Surrogate-model predictions

When a film of Co$_2$AlSi$_2$(11$\bar{2}$0) on Zr$_3$AlN(010) is calculated with ML-estimated r²SCAN+rVV10, the W$_{sep}$ is 4.16 J m⁻².
We ran ML-estimated r²SCAN+rVV10 on a film of LaRh$_2$(100) on VIr$_3$(100) and found that its W$_{sep}$ is 4.85 J m⁻².
We ran ML-estimated r²SCAN+rVV10 on Fm-3m Ni(100) on P4/mmm TaRu(110) and found that its W$_{sep}$ is 5.09 J m⁻².
When a film of thorium oxytelluride (001) on lead zirconate (001) is calculated with ML-estimated r²SCAN+rVV10, the W$_{sep}$ is 0.55 J m⁻².
When a film of hafnium ditelluride (0001) on ceria(111) is calculated with ML-estimated r²SCAN+rVV10 (remark: this method failed a lab check: work of separation), the W$_{sep}$ is 0.46 J m⁻².
We ran ML-estimated r²SCAN+rVV10 on I4/m Nb21S8(100) on Fm-3m Cu(111) and found that its W$_{sep}$ is 2.78 J m⁻².
When I4/mcm Cr5B3(001) on P21/c XeF4(10-2) is calculated with ML-estimated r²SCAN+rVV10 (remark: this method failed a lab check: work of separation), the W$_{sep}$ is 5.99 J m⁻².
When Aea2 Si2CN4(100) on I41/amd LuPO4(100) is calculated with ML-estimated r²SCAN+rVV10, the W$_{sep}$ is 0.74 J m⁻².
When a lead(111) coating on Si-terminated trimolybdenum silicide (110) is calculated with ML-estimated r²SCAN+rVV10 (remark: this method has passed no lab check, and failed one on pairs that react), the W$_{sep}$ is 1.28 J m⁻².
When I4/mcm Fe2B(211) on Cmce BaB2Se6(001) is calculated with ML-estimated r²SCAN+rVV10 (remark: this method failed a lab check: work of separation), the W$_{sep}$ is 1.27 J m⁻².
We ran ML-estimated r²SCAN+rVV10 on a film of discandium carbide (01$\bar{1}$1) on cubic cadmium selenide (110) (remark: this method failed a lab check: work of separation) and found that its W$_{sep}$ is 1.76 J m⁻².
When a film of iridium(100) on Nb$_5$N$_6$(10$\bar{1}$0) is calculated with ML-estimated r²SCAN+rVV10, the W$_{sep}$ is 5.04 J m⁻².
When Cmcm Nb2B3(010) on Pna21 ZnCl2(110) is calculated with ML-estimated r²SCAN+rVV10 (remark: this method failed a lab check: work of separation), the W$_{sep}$ is 1.42 J m⁻².
We ran ML-estimated r²SCAN+rVV10 on a film of tungsten carbide (10$\bar{1}$0) on tantalum trisulfide (10$\bar{2}$) and found that its W$_{sep}$ is 0.73 J m⁻².
We ran ML-estimated r²SCAN+rVV10 on Fm-3m Mg2Si(111) on F-43m AlP(111)B and found that its W$_{sep}$ is 0.94 J m⁻².
We ran ML-estimated r²SCAN+rVV10 on P63/mcm Ti5Si3(10-10) on Fd-3m PrPt2(100) and found that its W$_{sep}$ is 3.73 J m⁻².
We ran ML-estimated r²SCAN+rVV10 on a film of chromium aluminum carbide (0001) on PtCoO$_2$(0001) and found that its W$_{sep}$ is 7.55 J m⁻².
When a film of SrMg$_2$N$_2$(0001) on magnesium fluoride (110) is calculated with ML-estimated r²SCAN+rVV10, the W$_{sep}$ is 0.69 J m⁻².
When a film of cadmium uranate (010) on bismuth silicon oxide (100) is calculated with ML-estimated r²SCAN+rVV10, the W$_{sep}$ is 0.65 J m⁻².
We ran ML-estimated r²SCAN+rVV10 on a film of Zr$_3$Te(100) on chrome carbide (001) and found that its W$_{sep}$ is 3.52 J m⁻².
When a film of MnIr(112) on lanthanum zirconate (110) is calculated with ML-estimated r²SCAN+rVV10 (remark: this method failed a lab check: work of separation), the W$_{sep}$ is 1.27 J m⁻².
When a film of V$_3$S(101) on zinc antimonate (101) is calculated with ML-estimated r²SCAN+rVV10 (remark: this method failed a lab check: work of separation), the W$_{sep}$ is 3.52 J m⁻².
We ran ML-estimated r²SCAN+rVV10 on a film of nickel(111) on Ag$_5$SbS$_4$(110) (remark: this method failed a lab check: work of separation) and found that its W$_{sep}$ is 2.11 J m⁻².
We ran ML-estimated r²SCAN+rVV10 on a film of RbDyO$_2$(0001) on cubic germanium telluride (110) and found that its W$_{sep}$ is 0.3 J m⁻².
When Cmcm ScGe2(021) on Fm-3m NbN(100) is calculated with ML-estimated r²SCAN+rVV10, the W$_{sep}$ is 1.67 J m⁻².
We ran ML-estimated r²SCAN+rVV10 on a film of lanthanum copper oxyselenide (101) on cubic zinc sulfide (110) and found that its W$_{sep}$ is 0.48 J m⁻².
We ran ML-estimated r²SCAN+rVV10 on Cmcm Zr3AlN(021) on P63/mmc Re(10-10) and found that its W$_{sep}$ is 4.65 J m⁻².
We ran ML-estimated r²SCAN+rVV10 on a film of tetrapalladium sulfide (100) on iridium oxide (100) and found that its W$_{sep}$ is 2.26 J m⁻².
We ran ML-estimated r²SCAN+rVV10 on a film of Co$_2$FeAl(100) on Ni$_3$Sn$_4$(100) and found that its W$_{sep}$ is 3.59 J m⁻².
When a film of lead(111) on vanadium diboride (10$\bar{1}$1) is calculated with ML-estimated r²SCAN+rVV10, the W$_{sep}$ is 1.49 J m⁻².
When P63/mmc Ru(10-11) on P3121 GaPO4(0001) is calculated with ML-estimated r²SCAN+rVV10 (remark: this method failed a lab check: work of separation), the W$_{sep}$ is 2.19 J m⁻².
We ran ML-estimated r²SCAN+rVV10 on a film of Zn$_2$PN$_3$(100) on yttrium orthoferrite (110) and found that its W$_{sep}$ is 1.72 J m⁻².